Surrogate-model predictions for materials that may not exist (not simulated directly):

ML-r2SCAN meta-GGA predicts that BiSm3O7 [P-1, #2] has a conduction-band effective mass of 0.8 m_0.
ML-r²SCAN+rVV10 predicts that C19H15BrO3 [P-1, #2] has a conduction-band effective mass of 8 m_0.
ML-r2SCAN meta-GGA gives V3CuO9 [C2/c, #15] a conduction-band effective mass of 4 m_0.
ML-r2SCAN meta-GGA gives ScSr2KB4O10 [P21/c, #14] a conduction-band effective mass of 5 m_0.
ML-r²SCAN+rVV10 gives BaSrTe2O6 [P21, #4] a conduction-band effective mass of 2.4 m_0.
ML-r²SCAN+rVV10 gives C13H24N2O [P2/c] a conduction-band effective mass of 4 m_0.
ML-r²SCAN+rVV10 gives C6H6Br2 [P3221, #154] a conduction-band effective mass of 3 m_0.
ML-r²SCAN+rVV10 predicts that C18H28CuN6O10 [P-1, #2] has a conduction-band effective mass of 25 m_0.
ML-r²SCAN+U gives MgPaF6 [Fm-3m] a conduction-band effective mass of 13 m_0.
ML-r2SCAN meta-GGA predicts that ZnCaSi2O6 [C2/c, #15] has a conduction-band effective mass of 0.4 m_0.
ML-r²SCAN+U+rVV10 gives Ca2Fe4Ni5O20 [C2/m] a conduction-band effective mass of 2.7 m_0.
ML-r²SCAN+U gives Co3SnP4O16 [Pm, #6] a conduction-band effective mass of 18 m_0.